Output of a DFT surrogate for known or invented materials.

1. ScCaAsO (R-3m), missing Sc atom: ML-r2SCAN with HSE06 band edges (remark: further charges may be stable) trap level Et − Ev (0/1-) 0.00 eV
2. Zn2PdMnS5 (P1): ML-r2SCAN+rVV10 E_form -0.70 eV atom⁻¹
3. Ga0.6875In0.3125P/GaP0.375As0.625 heterostructure, (001) orientation, at the in-plane lattice constant of InP: ML-HSE06+SOC (remark: this method failed a lab check) Ec(second layer) - Ec(first layer) -0.12 eV
4. LiBiTe2 (Fd-3m): ML-r2SCAN meta-GGA static relative permittivity 97
5. amorphous Si97Ca3 oxynitride with 52% N: ML-r2SCAN+rVV10 (remark: a learned potential made the glass) formation energy relative to the pure elements -1.88 eV atom⁻¹
6. (010)-oriented NiIn2Te4 surface (P1): an ML model of the study of adsorption in HSE06+D4 (starting from r2SCAN+rVV10's structures) S adsorption energy (HSE06+D4) 0.28 eV
7. Ga0.63B0.37Ox glass: ML-r2SCAN+rVV10 (remark: a learned potential made the glass) mass density (ρ) 4.09 g/cm3
8. YCuW2O8 (P2/c): ML-HSE06 hybrid DFT (remark: without LO-TO splitting) maximum zone-center phonon frequency (no LO-TO splitting) 914 cm^-1